Estimates for ideal, clean interfaces

| Formula | Functional | Remark | Work of separation [J/m2] |
|---|---|---|---|
| NaMgF3 (010) on a LiBr (100) substrate | ML-r2SCAN+rVV10 | - | 0.68 |
| Ti (10-11) on a LaNi2 (110) substrate | ML-r2SCAN+rVV10 | - | 3.58 |
| Ag (111) on a ScNiBi (110) substrate | ML-r2SCAN+rVV10 | this method failed a lab check: work of separation | 1.72 |
| monoclinic MoO2 (010) on a Ta2O5 (100) substrate | ML-r2SCAN+rVV10 | this method failed a lab check: work of separation | 1.24 |